At the ML-r²SCAN level, the (0001) surface of CsLu(SeO$_4$)$_2$ in P$\bar{3}$ shows an ionization potential (IP) of 6.28 eV. According to ML-r²SCAN, EuFe4As12 in Im-3 has a shear modulus of 91 GPa. According to ML-HSE06 + spin-orbit coupling, the interface of Al$_{0.0625}$Ga$_{0.9375}$As$_{0.125}$Sb$_{0.875}$ with In$_{0.9375}$Ga$_{0.0625}$As$_{0.25}$P$_{0.75}$, pseudomorphic on InP(001) (remark: this method failed a lab check) has a valence band step from In$_{0.9375}$Ga$_{0.0625}$As$_{0.25}$P$_{0.75}$ to Al$_{0.0625}$Ga$_{0.9375}$As$_{0.125}$Sb$_{0.875}$ of 1.01 eV. At the ML-r2SCAN+rVV10 level, In$_2$AlN$_3$ in Cc (remark: without LO-TO splitting) shows a highest Γ-point phonon frequency of 697 cm⁻¹. According to ML-r2SCAN with HSE06 band edges, ZnSe (110) with a V$_2$B$_3$ overlayer (remark: this method failed a lab check) has an n-type Schottky barrier height of 0.79 eV. According to ML-r²SCAN, Sc$_{13}$Zn$_7$Ag$_7$Au$_2$ in Pm has a ħω_p of 2.52 eV. According to ML-HSE, ZnMn$_2$Te$_4$ in C2/m has a predicted energy band gap of 0.00 eV. At the ML-HSE06 + spin-orbit coupling level, the interface of Al$_{0.5}$In$_{0.5}$Sb with Ga$_{0.5}$Al$_{0.5}$Sb, pseudomorphic on InP(001) (remark: this method failed a lab check) shows a conduction band step from In$_{0.5}$Al$_{0.5}$Sb to Al$_{0.5}$Ga$_{0.5}$Sb of 0.08 eV. At the ML-r2SCAN with HSE06 band edges level, 6H-SiC (0001) with a Rh overlayer (remark: this method failed a lab check) shows an n-type Schottky barrier height of 1.70 eV. At the ML-r²SCAN level, the (110) surface of Hf$_2$Ni$_2$AlAs in I$\bar{4}$2d shows a surface energy of 2.12 J m⁻². At the ML-r²SCAN level, the (121) surface of Y$_2$Pt$_3$ in Immm shows a surface energy of 1.25 J m⁻². According to ML-RPBE, the (201) surface of Tb$_2$Pd$_2$S in P4/mbm has a CH$_3$ adsorption energy (RPBE) of 0.67 eV.